Estimates from a network trained on simulations.

Calculations on Ru(10-11)/GeS monolayer with ML-r2SCAN+rVV10 yield an unrelaxed W_sep of 3.5 J m-2.

Calculations on CoSi₂(111)/PdS₂ monolayer with ML-r2SCAN+rVV10 yield an unrelaxed W_sep of 1.1 J m-2.